crystal  symmetry  system  functional  diffusion barrier [eV]
strontium oxide  Fm-3m, No. 225  Sr_i migration, ion charge: 2, path: the easiest  ML-r2SCAN on a learned potential's paths  0.58
Cu3ZnAlSnO6  P-1, No. 2  Cu vacancy migration, ion charge: 2, path: the easiest  ML-r2SCAN on a learned potential's paths  0.92
TlBr2  P4_2/mbc, No. 135  Br vacancy migration, ion charge: -1, path: the easiest  ML-HSE06 on a learned potential's paths  0.33
FeS  Fm-3m  S migration by the vacancy mechanism, charge: -2, path: the easiest  ML-HSE06 on a learned potential's paths  1.47
Co6C5  P3_112, No. 151  Co vacancy migration, path: the easiest  ML-r2SCAN on a learned potential's paths  2.28
In3Ti2N5  Cmc2_1, No. 36  N vacancy migration, ion charge: -3, path: the easiest  ML-r2SCAN on a learned potential's paths  1.59
calcium metavanadate  C2/m, No. 12  O vacancy migration, ion charge: -2, path: the easiest  ML-HSE06 on a learned potential's paths  0.37
Ti7VC8  Fm-3m, No. 225  C vacancy migration, path: the easiest  ML-r2SCAN on a learned potential's paths  3.95
calcium oxide  P6_3mc, No. 186  Ca vacancy migration, ion charge: 2, path: the easiest  ML-r2SCAN on a learned potential's paths  1.07
CoNb7  Fm-3m, No. 225  Nb vacancy migration, path: the easiest  ML-r2SCAN on a learned potential's paths  0.66
KBiP4O12  P2_1, No. 4  K_i migration, ion charge: 2, path: the easiest  ML-HSE06 on a learned potential's paths  0.77
CoCr2TiO6  R3, No. 146  Co vacancy migration, ion charge: 2, path: the easiest  ML-r2SCAN+U on a learned potential's paths  1.63
RbBaHgAs  F-43m  Ba migration by the vacancy mechanism, charge: 2, path: the easiest  ML-HSE06 on a learned potential's paths  1.09
Rb2PtCl4  P4/mmm  Rb migration by the interstitial mechanism, charge: 1, path: the easiest  ML-r2SCAN+rVV10 on a learned potential's paths  0.52
La2YFe2LiO7  Ima2, No. 46  La vacancy migration, ion charge: 2, path: the easiest  ML-r2SCAN+U on a learned potential's paths  2.11
LaYSe3  Ibca, No. 73  Se vacancy migration, ion charge: -2, path: the easiest  ML-HSE06 on a learned potential's paths  1.19
SrNi3Si  P4/nmm, No. 129  Ni_i migration, path: the easiest  ML-r2SCAN on a learned potential's paths  0.60
Sr4Mg(CN2)4F2  P21/c  F migration by the vacancy mechanism, charge: -1, path: the easiest  ML-HSE06 on a learned potential's paths  1.84
K4Ru2OBr10  I4/mmm, No. 139  Ru_i migration, ion charge: 2, path: the easiest  ML-r2SCAN on a learned potential's paths  0.87
Y2AgTe  Cmcm, No. 63  Te_i migration, path: the easiest  ML-r2SCAN on a learned potential's paths  0.82
Sr5VN3O13F4  I-4m2, No. 119  Sr_i migration, ion charge: 2, path: the easiest  ML-HSE06 on a learned potential's paths  0.90
Mg2AlNbO6  Fm-3m, No. 225  Mg_i migration, ion charge: 2, path: the easiest  ML-r2SCAN on a learned potential's paths  0.99
rock-salt cadmium oxide  -  Cd vacancy migration, ion charge: 2, path: the easiest  ML-r2SCAN on a learned potential's paths  1.13
NiAl3Ge3  Cmmm, No. 65  Ge_i migration, path: the easiest  ML-r2SCAN on a learned potential's paths  0.36
NiF2  P42/mnm  F migration by the interstitial mechanism, charge: -1, path: the easiest  ML-r2SCAN on a learned potential's paths  0.10
antimony trisulfide  Pnma, No. 62  S vacancy migration, ion charge: -2, path: the easiest  ML-r2SCAN+rVV10 on a learned potential's paths  0.64
Mg3TeSe2  Cmc21  Te migration by the vacancy mechanism, charge: 2, path: the easiest  ML-r2SCAN on a learned potential's paths  1.26
A15 trichromium silicide  -  Cr vacancy migration, path: the easiest  ML-r2SCAN on a learned potential's paths  1.32
BiCd2O2(PO4)  Pnma, No. 62  Cd vacancy migration, ion charge: 2, path: the easiest  ML-HSE06 on a learned potential's paths  1.24
NaFe3Al6Si6O21(LuO3)3F  R3m, No. 160  F_i migration, ion charge: -1, path: the easiest  ML-r2SCAN+U on a learned potential's paths  1.38
KNO  C2/m, No. 12  O_i migration, path: the easiest  ML-HSE06 on a learned potential's paths  0.63
ZnSGe2  P2_1/c, No. 14  Zn vacancy migration, path: the easiest  ML-r2SCAN on a learned potential's paths  0.87